These calculated values have been blurred a little, so none is exact

monoclinic HZO [Pc], N_O–Sr_Hf center, ordered alloy structure; approximate HSE06 hybrid DFT; E_b for (N_O-Sr_Hf)[0] formed from N_O[2+] + Sr_Hf[2-] (isolated defects minus complex) 0.7 eV
gallium nitride, C_Ga–In_Ga center; approximate HSE06 hybrid DFT; E_b for E_F at midgap (isolated defects minus complex) 0.27 eV
germanium, Al_Ge–F_i center; approximate HSE06 hybrid DFT; E_b for (Al_Ge-F_i)[0] formed from Al_Ge[-] + F_i[+] (isolated defects minus complex) 1.42 eV
zinc oxide, Cu_Zn–Zn_i center; approximate HSE06 hybrid DFT; E_b for (Cu_Zn-Zn_i)[+] formed from Cu_Zn[0] + Zn_i[2+] + e⁻ (isolated defects minus complex) 2.73 eV
argutite (germanium dioxide), Ga_Ge–N_O center; approximate HSE06 hybrid DFT; E_b for (Ga_Ge-N_O)[2-] formed from Ga_Ge[-] + N_O[-] (isolated defects minus complex) -0.78 eV
silicon, Sn_Si–C_i center; approximate HSE06 hybrid DFT; E_b for neutral defects (isolated defects minus complex) 0.73 eV
4H-silicon carbide, Ge_Si–F_i center; approximate HSE06 hybrid DFT; E_b for neutral defects (isolated defects minus complex) -0.01 eV
α-alumina, Hf_Al–Hf_Al center; approximate HSE06 hybrid DFT; E_b for (Hf_Al-Hf_Al)[0] formed from Hf_Al[0] + Hf_Al[0] (isolated defects minus complex) 1.55 eV